ML-r²SCAN+rVV10 predicts that Ba2MgS3 (P-3m1) has an electron mass (in the ab plane) of 0.49 m_e.
ML-r²SCAN+rVV10 gives Ga2SiSe (I-42d) an electron mass (in the ab plane) of 0.29 m_e.
ML-DFT (r2SCAN) predicts that Zr2Pd2GaSb (I-42d) has an electron mass (in the ab plane) of 0.54 m_e.
ML-DFT (r2SCAN) predicts that LiCaNbO4 (P31c) has an electron mass (in the ab plane) of 1.72 m_e.
ML-DFT (r2SCAN) predicts that RbTl2PaF8 (I-4m2) has an electron mass (in the ab plane) of 35 m_e.
ML-DFT (r2SCAN) predicts that Ag3CrO3F3 (R3) has an electron mass (in the ab plane) of 3.4 m_e.
ML-DFT (r2SCAN) gives TlIO3 (R3m) an electron mass (in the ab plane) of 0.54 m_e.
ML-DFT (r2SCAN) predicts that K3Y(BO3)2 (P4/mnc) has an electron mass (in the ab plane) of 0.64 m_e.